Estimates, from a fitted model

ML-estimated forbidden gap [eV]:
Ge0.997Se0.2Te0.8 is 0.61
Ba2As0.47P1.53S5 is 3.0
Li3YB2O6 is 6.7
K2ZnCu3As3O12F is 2.7
LiEuZrSe4 is 1.2
Li0.9Br0.1InMo3O8 is 1.3
Rb2Sn3(BiTe5)2 is 0.57
SrCr2O6 is 1.3
BaSr2Si3O9 is 6.6
Nd6Fe2Se11 is 0.77
K2TaAgO4 is 3.3
Ca5NbN5 is 2.2
Cs0.95FRb0.05 is 9.7
BaNdTlTe5Ti is 0.61
Na0.4K0.6AsSe2 is 1.9
Cs3Nb2CuSe12 is 1.3
MgSnP2 is 1.9
Cs0.08Rb1.92OsBr6 is 1.6
Rb3Ni0.8H5Pt0.2 is 3.3
Cs4HgSe3.96S0.04HO0.5 is 1.8
ordered Zn0.5Hg1.5TeBr2 is 2.3
Zn6O5Cl2 is 3.6
Ca0.25Ba0.75Se (Fm-3m) is 3.3
O14Se3V2 is 2.6
Ca2MnOsO6 is 0.52
BaMgSnSe4 is 2.1
In2Bi3S7I is 1.6
K0.8H0.2Pd2O3 is 1.0
Ba2HgGeO4 is 3.3
SrCdGeSe4 is 2.5
Cs3Ga3Ge7S20 is 3.2
RbTl3GeTe4 is 0.9